Estimates for ideal, clean interfaces

film of β-SiB3 (110) on tetragonal Cs2HgO2 (110)
functional: ML-r2SCAN+rVV10
ideal work of separation: 1.7 J m⁻²

film of tetragonal LaOCl (001) on rhombohedral Ca2AsI (10-14)
functional: ML-r2SCAN+rVV10
ideal work of separation: 0.3 J m⁻²

film of cubic ZrRu (100) on orthorhombic PdSe2 (001)
functional: ML-r2SCAN+rVV10
remark: this method failed a lab check: work of separation
ideal work of separation: 3.2 J m⁻²

film of β-DyH2 (111) on A15 Nb3Te (111)
functional: ML-r2SCAN+rVV10
ideal work of separation: 2.2 J m⁻²

P63/m Nb3Te4(10-10) on Fm-3m SrTe(100)
functional: ML-r2SCAN+rVV10
remark: this method failed a lab check: work of separation
ideal work of separation: 0.7 J m⁻²

film of orthorhombic RuB2 (110) on rhombohedral NiS (11-20)
functional: ML-r2SCAN+rVV10
ideal work of separation: 2.2 J m⁻²

film of rhombohedral RbHoS2 (0001) on rhombohedral InSe (0001)
functional: ML-r2SCAN+rVV10
ideal work of separation: 0.2 J m⁻²

film of hexagonal AlB2 (0001) on orthorhombic CuSe2 (001)
functional: ML-r2SCAN+rVV10
ideal work of separation: 2 J m⁻²

film of tetragonal Sn (101) on cubic antiperovskite K3OI (110)
functional: ML-r2SCAN+rVV10
remark: this method failed a lab check: work of separation
ideal work of separation: 0.3 J m⁻²

film of hexagonal AlB2 (0001) on rhombohedral YOF (01-12)
functional: ML-r2SCAN+rVV10
remark: this method failed a lab check: work of separation
ideal work of separation: 0.9 J m⁻²

film of face-centered cubic Au (111) on orthorhombic LaBO3 (011)
functional: ML-r2SCAN+rVV10
remark: this method failed a lab check: work of separation
ideal work of separation: 0.6 J m⁻²

film of Ce (111) on WB (112)
functional: ML-r2SCAN+rVV10
remark: this method has passed no lab check, and failed one on pairs that react
ideal work of separation: 3.5 J m⁻²

film of tetragonal Pt3Ge (112) on cubic Ca3BiN (110)
functional: ML-r2SCAN+rVV10
remark: this method failed a lab check: work of separation
ideal work of separation: 2.1 J m⁻²

film of hexagonal LiO (10-12) on tetragonal FeGa3 (101)
functional: ML-r2SCAN+rVV10
ideal work of separation: 3.2 J m⁻²

P63/mmc PtSn(10-10) on Fm-3m Th(100)
functional: ML-r2SCAN+rVV10
ideal work of separation: 2.6 J m⁻²

film of cubic ZrMo2 (111) on face-centered cubic Pd (100)
functional: ML-r2SCAN+rVV10
ideal work of separation: 5.3 J m⁻²

film of cubic LaCd (110) on cubic YSe (100)
functional: ML-r2SCAN+rVV10
ideal work of separation: 1.1 J m⁻²

film of hexagonal Tb (0001) on hexagonal Nb5N6 (0001)
functional: ML-r2SCAN+rVV10
ideal work of separation: 3.6 J m⁻²

film of cubic TaN (100) on orthorhombic CaTi2O4 (021)
functional: ML-r2SCAN+rVV10
ideal work of separation: 3 J m⁻²

Fm-3m Cu(111) on Pcca BiGaO3(001)
functional: ML-r2SCAN+rVV10
remark: this method failed a lab check: work of separation
ideal work of separation: 0.9 J m⁻²

film of cubic LaSb (100) on D019 Ti3Al (10-10)
functional: ML-r2SCAN+rVV10
ideal work of separation: 2.2 J m⁻²

film of β-Mn-type Mo3Al2C (110) on cubic LaH2 (110)
functional: ML-r2SCAN+rVV10
ideal work of separation: 2.1 J m⁻²

film of cubic Rb3AuO (100) on monoclinic InGa3N4 (010) [wurtzite (11-20)]
functional: ML-r2SCAN+rVV10
ideal work of separation: 1 J m⁻²

I-42m V3S(110) on I4/mmm WSi2(001)
functional: ML-r2SCAN+rVV10
ideal work of separation: 3.7 J m⁻²

film of WC-type ZrTe (10-11) on tetragonal Hf5Te4 (110)
functional: ML-r2SCAN+rVV10
ideal work of separation: 1.6 J m⁻²

Pnma Co2Si(001) on Pm-3n Nb3Pt(100)
functional: ML-r2SCAN+rVV10
ideal work of separation: 4.7 J m⁻²

film of orthorhombic SrSn (001) on orthorhombic AlGaN2 (010) [wurtzite (10-10)]
functional: ML-r2SCAN+rVV10
remark: this method failed a lab check: work of separation
ideal work of separation: 1.3 J m⁻²

film of Na (110) on VSi-ended V3Si (001)
functional: ML-r2SCAN+rVV10
remark: this method has passed no lab check, and failed one on pairs that react
ideal work of separation: 1.3 J m⁻²

P63/mmc NbSe2(0001) on I4/mcm AgAuF4(112)
functional: ML-r2SCAN+rVV10
remark: this method failed a lab check: work of separation
ideal work of separation: 0.3 J m⁻²

film of face-centered cubic Pd (110) on tetragonal BiOBr (001)
functional: ML-r2SCAN+rVV10
remark: this method failed a lab check: work of separation
ideal work of separation: 0.8 J m⁻²

film of A15 Nb3Te (100) on tetragonal CoPt (001)
functional: ML-r2SCAN+rVV10
ideal work of separation: 4.3 J m⁻²

film of orthorhombic perovskite SrNbO3 (100) on cubic Co2MnGa (110)
functional: ML-r2SCAN+rVV10
ideal work of separation: 2.8 J m⁻²